These calculated values have been blurred a little, so none is exact.

For the Zr–vacancy pair moving on the Y sublattice in bixbyite yttrium sesquioxide (q=-2), the migration barrier (in all three dimensions) expected from approximate r2SCAN is about 3.61 eV.
Evaluating the migration barrier (within the (0 0 1) plane) for Br$_{\mathrm{i}}$ migration in 4H-carborundum (q=-1) with approximate r2SCAN gives 0.7 eV.
The table lists the approximate r2SCAN migration barrier (within the (1 0 0) plane) for Sb$_{\mathrm{i}}$ migration in monoclinic zirconium(IV) oxide (q=-1) as 1.3 eV.
[approximate HSE06] The migration barrier (in all three dimensions) for Ti$_{\mathrm{i}}$ migration in bixbyite scandium sesquioxide (q=+2, unpaired electrons: 2) is 1.61 eV.
Q: What is the approximate HSE06 migration barrier (along [0 0 1]) for Cr migration by the interstitial mechanism in HfO2 (Pca21, polar orthorhombic, charge +3, unpaired electrons: 3)? A: about 3.48 eV.
The entry for the N–vacancy pair moving on the O sublattice in θ-aluminum(III) oxide (q=-1) (remark: At the highest saddle the closed shell isn't the lowest electronic state) records the approximate r2SCAN migration barrier (along [0 1 0]) as 5.1 eV.
We consider Mo migration by the vacancy mechanism in Ti (P63/mmc, hcp, on Ti's site, paired with a vacancy of Ti), for which the approximate r2SCAN migration barrier (in all three dimensions) is about 0.9 eV.
For Fe$_{\mathrm{i}}$ migration in zinc-blende boron monoarsenide (q=0, unpaired electrons: 2), approximate r2SCAN gives the migration barrier (in all three dimensions) as 2.31 eV.
Checked the approximate HSE06 migration barrier (in all three dimensions) for the Sn–vacancy pair moving on the Si sublattice in 3C-carborundum (q=+1, unpaired electrons: 1) and got 7.25 eV.
At the approximate HSE06 level, the migration barrier (in all three dimensions) for the Sc–vacancy pair moving on the Zn sublattice in zinc-blende ZnS (q=-1) is 1.41 eV.
Using approximate HSE06, we find that the migration barrier (within the (0 0 1) plane) for In$_{\mathrm{i}}$ migration in rhombohedral yttrium oxide fluoride (q=+3) (remark: r2SCAN's barrier changed by +0.36 eV from the smaller supercell to the larger, so it may not be converged in the cell's size; In r2SCAN the search met a form with two or more host atoms on other elements' sites, 3.2 eV under the path's top; The lowest form's or the saddle's largest moves, in the smaller cell and then in HSE06, add up to over 0.8 Å, so HSE06's value is less sure) is about 3.72 eV.
